Tl2H2S (C2/m, monoclinic), native S interstitial (S_{i}), in the growth that favours it most; ML-r2SCAN with HSE06 band edges (remark: further charges may be stable); midgap formation energy: 0.93 eV
Li2CdSiSe4 (Pmn2_1, orthorhombic), B in an interstitial position (B_{i}); an ML model of the study of a defect (r2SCAN, against HSE06's band edges) (remark: further charges may be stable); formation energy of the defect with the Fermi level at mid-gap, under growth conditions that favour it: 3.34 eV
Zn2TaN3 (Cmc21), interstitial H; an ML model of the study of a defect (r2SCAN, against HSE06's band edges, with one trapped carrier's self-interaction removed) (remark: further charges may be stable); formation energy of the defect with the Fermi level at mid-gap, under growth conditions that favour it: 1.01 eV
RbMgF3 (P63/mmc), Ho on Mg's site, in the growth that favours it most; ML-r2SCAN with HSE06 band edges (remark: further charges may be stable); midgap formation energy: -1.30 eV
RuAs3 (P-1), As on Ru's site, in the growth that favours it most; ML-r2SCAN+rVV10 with HSE06 band edges (remark: further charges may be stable); midgap formation energy: 1.86 eV
RbZn2(BO3)I2 (R32), I on O's site, in the growth that favours it most; ML-r2SCAN with HSE06 band edges (remark: further charges may be stable); midgap formation energy: 2.61 eV
Mg5CdO6 (C2/m, monoclinic), vacancy on the O sublattice (V_{O}), in the growth that favours it most; ML-r2SCAN with HSE06 band edges (remark: further charges may be stable); midgap formation energy: 2.90 eV
RbGdMnS3 (Cmcm, orthorhombic), Gd antisite on the Rb site (Gd_{Rb}), in the growth that favours it most; ML-r2SCAN with HSE06 band edges (remark: further charges may be stable); midgap formation energy: 1.68 eV
Bi2OS2 (P4/nmm, tetragonal), substitutional Y impurity at the Bi site (Y_{Bi}); an ML model of the study of a defect (r2SCAN+rVV10, against HSE06's band edges) (remark: further charges may be stable); formation energy of the defect with the Fermi level at mid-gap, under growth conditions that favour it: 0.48 eV
LiMg2GaTe4 (I-42m, tetragonal), vacancy on the Li sublattice (V_{Li}), in the growth that favours it most; ML-r2SCAN+rVV10 with HSE06 band edges (remark: further charges may be stable); midgap formation energy: 0.37 eV
Bi2O2S (C2/c, monoclinic), native S interstitial (S_{i}), in the growth that favours it most; ML-r2SCAN+rVV10 with HSE06 band edges (remark: further charges may be stable); midgap formation energy: 1.30 eV
Ga3AlN4 (Cm, monoclinic), substitutional Ni impurity at the Ga site (Ni_{Ga}), in the growth that favours it most; ML-r2SCAN with HSE06 band edges (remark: further charges may be stable); midgap formation energy: 3.44 eV
Ba7Bi4O (C2/m, monoclinic), N in an interstitial position (N_{i}); an ML model of the study of a defect (r2SCAN+rVV10, against HSE06's band edges) (remark: further charges may be stable); formation energy of the defect with the Fermi level at mid-gap, under growth conditions that favour it: 1.06 eV
Mg3(BO3)2 (Pnnm), Ge on B's site, in the growth that favours it most; ML-r2SCAN with HSE06 band edges (remark: further charges may be stable); midgap formation energy: 2.31 eV
KSmTe2 (R-3m, rhombohedral), substitutional I impurity at the Te site (I_{Te}); an ML model of the study of a defect (r2SCAN+rVV10, against HSE06's band edges, with one trapped carrier's self-interaction removed) (remark: further charges may be stable); formation energy of the defect with the Fermi level at mid-gap, under growth conditions that favour it: -0.21 eV
orthorhombic perovskite PbZrO3 (Pbam, orthorhombic), substitutional Ge impurity at the O site (Ge_{O}); an ML model of the study of a defect (r2SCAN, against HSE06's band edges) (remark: further charges may be stable); formation energy of the defect with the Fermi level at mid-gap, under growth conditions that favour it: 3.80 eV